Estimated by a model fitted to DFT

Q: What does ML-predicted HSE06 give for B on C's site next to Ge on Si's site in 3C-SiC (F-43m) (remark: shallow levels aren't counted)?
A: The (0/+1) thermodynamic transition level above the valence band edge is 0.16 eV.

Task: estimate the ML-HSE06 result for the C-O pair ($\mathrm{C_{O}}$–$\mathrm{O_{i}}$) in bixbyite indium oxide.
Answer: complex binding energy ($\mathrm{C_{O}}^{+4}$ + $\mathrm{O_{i}}^{0}$ -> ($\mathrm{C_{O}}$-$\mathrm{O_{i}}$)$^{+4}$, > 0 is attractive) 3.01 eV